Calculated results with some random noise added

Within approximate HSE06, sulfur at a carbon site next to a V_Si vacancy in 4H-SiC (remark: S_C–v_Si can rearrange into a lower defect) is found to have a 0/-1 ionization level above the VBM of 1.49 eV. Within approximate HSE06, substitutional Lu on the Hf sublattice paired with a Zr atom occupying a Hf site in monoclinic HfO2 is found to have an energy of the 0/-1 transition above the valence band top of 0.46 eV.